* ZrY2Se5 in P2: ML-r²SCAN static relative permittivity 22
* calcium monotelluride in I-4m2: ML-r2SCAN and HSE06 static relative permittivity 7